Values estimated by a neural network for real and hypothetical materials (not first-principles results)

BaRhPdInSn (C2)
functional: ML-r2SCAN
shear modulus: 20.8 GPa

HfAlSi (Cmcm)
functional: ML-PBEsol
resistivity ρ at 300 K: 15.4 μΩ·cm